Estimated by a model fitted to DFT

{"formula": "In(101)/tugarinovite-structured WO2(111) stack", "xc": "ML-estimated r2SCAN+rVV10", "remark": "this method has passed no lab check, and failed one on pairs that react", "work of interfacial separation per unit area [J/m2]": 1}
{"formula": "Cmce CoGe2(110) on Pm-3m PrMg(110)", "xc": "ML-estimated r2SCAN+rVV10", "interface separation energy [J/m2]": 2.86}
{"formula": "bcc W(110)/tetragonal InGaP2(100) [zincblende (110)] interface", "xc": "ML-estimated r2SCAN+rVV10", "remark": "this method failed a lab check: work of separation", "interface separation energy [J/m2]": 3.12}
{"formula": "tetragonal Li2CN2(101)/rhombohedral InSe(0001) interface", "xc": "ML-estimated r2SCAN+rVV10", "interface separation energy [J/m2]": 0.3}
{"formula": "cubic PtSn2(110)/antifluorite Mg2Si(110) interface", "xc": "ML-estimated r2SCAN+rVV10", "remark": "this method failed a lab check: work of separation", "interface separation energy [J/m2]": 1.76}
{"formula": "rock-salt HoAs(100)/orthorhombic CaNb2O4(100) interface", "xc": "ML-estimated r2SCAN+rVV10", "remark": "this method failed a lab check: work of separation", "interface separation energy [J/m2]": 1.2}
{"formula": "hexagonal V2AlC(0001)/fcc Co(100) interface", "xc": "ML-estimated r2SCAN+rVV10", "interface separation energy [J/m2]": 5.66}
{"formula": "rhombohedral Pd20Te7(11-20)/cubic MgAg(110) interface", "xc": "ML-estimated r2SCAN+rVV10", "interface separation energy [J/m2]": 2.29}
{"formula": "cubic NbO(100)/C15 ScNi2(111) interface", "xc": "ML-estimated r2SCAN+rVV10", "interface separation energy [J/m2]": 3.91}
{"formula": "monoclinic Pt5Se4(001)/C15 YPt2(111) interface", "xc": "ML-estimated r2SCAN+rVV10", "interface separation energy [J/m2]": 2.78}
{"formula": "hexagonal Zn(0001)/tetragonal Nb5Te4(110) interface", "xc": "ML-estimated r2SCAN+rVV10", "interface separation energy [J/m2]": 0.82}
{"formula": "bcc Li(111)/SiC(110) [F-43m] interface", "xc": "ML-estimated r2SCAN+rVV10", "remark": "this method failed a lab check: work of separation", "interface separation energy [J/m2]": 2.8}
{"formula": "Pbam PbZrO3(100) on Fm-3m Rb2Se(110)", "xc": "ML-estimated r2SCAN+rVV10", "interface separation energy [J/m2]": 0.8}
{"formula": "rhombohedral LaCuO3(11-20)/tetragonal BiOF(001) interface", "xc": "ML-estimated r2SCAN+rVV10", "remark": "this method failed a lab check: work of separation", "interface separation energy [J/m2]": 0.78}
{"formula": "hexagonal Ti2AlC(0001)/orthorhombic ZrSi(010) interface", "xc": "ML-estimated r2SCAN+rVV10", "interface separation energy [J/m2]": 4.31}
{"formula": "monoclinic Nb2Se3(10-1)/fcc Pd(100) interface", "xc": "ML-estimated r2SCAN+rVV10", "interface separation energy [J/m2]": 1.82}
{"formula": "Cmcm TiSi2(010) on R-3m CdCN2(01-12)", "xc": "ML-estimated r2SCAN+rVV10", "remark": "this method failed a lab check: work of separation", "interface separation energy [J/m2]": 1.69}
{"formula": "Pm-3m ThTe(110) on P-3m1 CaZn2P2(0001)", "xc": "ML-estimated r2SCAN+rVV10", "remark": "this method failed a lab check: work of separation", "interface separation energy [J/m2]": 1.08}
{"formula": "AuCu3-type TmIn3(110)/tetragonal VNi3(001) interface", "xc": "ML-estimated r2SCAN+rVV10", "interface separation energy [J/m2]": 3.05}
{"formula": "pyrite-type RuTe2(110)/cubic Si(110) interface", "xc": "ML-estimated r2SCAN+rVV10", "interface separation energy [J/m2]": 1.98}
{"formula": "R32 Ni3S2(01-12) on P21/m ZrTe3(001)", "xc": "ML-estimated r2SCAN+rVV10", "interface separation energy [J/m2]": 1.2}
{"formula": "bcc Li(110)/scheelite CaWO4(101) interface", "xc": "ML-estimated r2SCAN+rVV10", "remark": "this method failed a lab check: work of separation", "interface separation energy [J/m2]": 1.03}
{"formula": "monoclinic Lu2WO6(100)/rhombohedral Ga2O3(01-12) interface", "xc": "ML-estimated r2SCAN+rVV10", "interface separation energy [J/m2]": 1.55}
{"formula": "P63/mmc CuAlO2(10-10) on Pa-3 RuS2(100)", "xc": "ML-estimated r2SCAN+rVV10", "interface separation energy [J/m2]": 0.53}